Machine-learning estimates, not calculations

Calculations on a complex of Na substituting for Si and Zn occupying one Si site at nearest-neighbour separation in α-quartz SiO2 with ML-HSE06 yield an equilibrium binding energy at mid-gap of -0.64 eV.